Figure 3. Structure of CClP, whose ML-estimated melting point is 420 kelvin.